Estimates, from a fitted model

Hi all, just a reminder that the ML-estimated unit-cell parameter c of OsC<sub>2</sub>I<sub>2</sub>O<sub>2</sub> [#148] is 1.008 nm.